Estimates, from a fitted model

# ML-estimated band-gap energy [electron volts]; ML-estimated melting point [K]; ML-estimated formation enthalpy [eV/at.]
Ca3S10Se3, 2.27 789 -0.93
AgPrS₂, 2.07 1533 -1.55
In₅Mg₄CsTe₁₂, 1.68 1059 -0.70
Na₂Si₂Hg₃Se₀.₀₈S₇.₉₂, 2.85 922 -0.73
Bi₀.₈P₀.₂RuS, 0.71 1400 -0.38
Eu₂GeO₄, 2.32 1788 -2.87
Al₀.₉Ga₀.₁P, 2.48 2109 -0.77
Ni₀.₉₆Nb₀.₀₄O, 3.70 2110 -1.32